Surrogate-model predictions

3C-SiC in F-43m, O diffusing interstitially, q = -2 | ML-estimated DFT-r2SCAN | migration barrier: 2.78 eV
rutile TiO2 in P42/mnm, O on Ti's site next to a vacancy of Ti | surrogate DFT-HSE06 | pair binding energy (positive if bound) for (O(Ti)-V(Ti))^+2 formed from O(Ti)^+2 + V(Ti)^0: 0.63 eV